Estimated by a model fitted to DFT

1. orthorhombic In4Te3(010) covered by tetragonal CoGa3(100): surrogate r2SCAN+rVV10 (remark: this method failed a lab check: work of separation) interface separation energy 0.65 J/m^2
2. Ga(010) coating on Ta-ended tungsten carbide-type TaN(10−12): surrogate r2SCAN+rVV10 (remark: this method has passed no lab check, and failed one on pairs that react) work of interfacial separation per unit area 3.39 J/m^2
3. Pm-3m LaZn(110) on P6/mmm TiB2(10-12): surrogate r2SCAN+rVV10 interface separation energy 3.17 J/m^2
4. monoclinic Co2Al9(101) covered by hexagonal Mg(0001): surrogate r2SCAN+rVV10 interface separation energy 2.06 J/m^2
5. Os(0001) on NaCl(001) (rock salt structure): surrogate r2SCAN+rVV10 (remark: this method failed a lab check: a work of adhesion's change between two substrates) work of interfacial separation per unit area 0.45 J/m^2
6. R3m NiS(11-20) on R-3c Zr3O(10-11): surrogate r2SCAN+rVV10 interface separation energy 3.99 J/m^2
7. R-3m Ba3V2O8(0001) on Fd-3m CoCr2O4(111): surrogate r2SCAN+rVV10 interface separation energy 1.1 J/m^2
8. cubic Cs2PtCl6(111) covered by hexagonal Ti2AlC(0001): surrogate r2SCAN+rVV10 (remark: this method failed a lab check: work of separation) interface separation energy 1.86 J/m^2
9. α-SrUO4(01-12) covered by L10 NbIr(110): surrogate r2SCAN+rVV10 (remark: this method failed a lab check: work of separation) interface separation energy 2.25 J/m^2
10. rhombohedral CaPtF6(01-12) covered by hexagonal Co(10-10): surrogate r2SCAN+rVV10 (remark: this method failed a lab check: work of separation) interface separation energy 1.09 J/m^2
11. Cmcm ZrSi2(001) on R-3m SnSb2Te4(0001): surrogate r2SCAN+rVV10 (remark: this method failed a lab check: work of separation) interface separation energy 0.7 J/m^2
12. La(001) coating on LaOBr(001): surrogate r2SCAN+rVV10 (remark: this method failed a lab check: a work of adhesion's change between two substrates) work of interfacial separation per unit area 0.62 J/m^2
13. chalcopyrite AgAlTe2(110) covered by orthorhombic V3B4(001): surrogate r2SCAN+rVV10 (remark: this method failed a lab check: work of separation) interface separation energy 2.26 J/m^2
14. β-MoTe2(001) covered by fluorite-type DyH2(110): surrogate r2SCAN+rVV10 interface separation energy 0.98 J/m^2
15. tetragonal HfO2(001) covered by monoclinic ScNbO4(010): surrogate r2SCAN+rVV10 interface separation energy 2.75 J/m^2
16. A15 Nb3Te(100) covered by hexagonal Nb5N6(10-10): surrogate r2SCAN+rVV10 interface separation energy 4.25 J/m^2